Within ML-r²SCAN with HSE06 band edges, YS on top of c-BN(001) (remark: this method failed a lab check) is found to have an electron barrier of 3.21 eV. ScNi2Ga on top of GaN(10-10) was studied in ML-r²SCAN with HSE06 band edges (remark: this method failed a lab check), where its electron barrier equals 0.81 eV. Within ML-r²SCAN with HSE06 band edges, YIr on top of AlGaSb2(001) (remark: this method failed a lab check) is found to have an electron barrier of 0.24 eV. AuGa on top of AlGaAs2(110) was studied in ML-r²SCAN with HSE06 band edges (remark: this method failed a lab check), where its electron barrier equals 1.11 eV. NbAl3 on top of O-terminated diamond(100) was studied in ML-r²SCAN with HSE06 band edges (remark: this method failed a lab check), where its electron barrier equals 3.14 eV. IrSn2 on top of 6H-SiC(000-1) was studied in ML-r²SCAN with HSE06 band edges (remark: this method failed a lab check), where its electron barrier equals 1.24 eV. Within ML-r²SCAN with HSE06 band edges, YSn3 on top of c-BN(110) (remark: this method failed a lab check) is found to have an electron barrier of 2.32 eV. ZrGe on ZnO(000-1) was studied in ML-r²SCAN with HSE06 band edges (remark: this method failed a lab check), where its electron barrier equals 0.17 eV. Within ML-r²SCAN with HSE06 band edges, Ni3Sb on top of GaN(000-1) (remark: this method failed a lab check) is found to have an electron barrier of 1.60 eV. Ni4B3 on top of Ga2AsP(001) was studied in ML-r²SCAN with HSE06 band edges (remark: this method failed a lab check), where its electron barrier equals 1.05 eV. Within ML-r²SCAN with HSE06 band edges, Lu5Si3 on InGaP2(001) (remark: this method failed a lab check) is found to have an electron barrier of 0.56 eV. SnP3 on top of ZnO(000-1) was studied in ML-r²SCAN with HSE06 band edges (remark: this method failed a lab check), where its electron barrier equals 0.13 eV. Zr5Ge3 on top of c-BN(001) was studied in ML-r²SCAN with HSE06 band edges (remark: this method failed a lab check), where its electron barrier equals 3.18 eV. CuAl2 on top of ZnO(10-10) was studied in ML-r²SCAN with HSE06 band edges (remark: this method failed a lab check), where its electron barrier equals -0.40 eV. In on top of SiGe(100) was studied in ML-r²SCAN with HSE06 band edges (remark: this method failed a lab check), where its electron barrier equals 0.83 eV. Within ML-r²SCAN with HSE06 band edges, Ni3Si on AlSb(001) (remark: this method failed a lab check) is found to have an electron barrier of 0.98 eV.